Surrogate-model predictions

{"compound": "InVO4(001) (Cmcm) grown on CuPN2(110) (I-42d)", "method": "surrogate r2SCAN+rVV10", "work of interfacial separation [J/m2]": 2.19}
{"compound": "Pnma GdAlO3(100) on Fm-3m K2Se(110)", "method": "surrogate r2SCAN+rVV10", "work of interfacial separation [J/m2]": 0.91}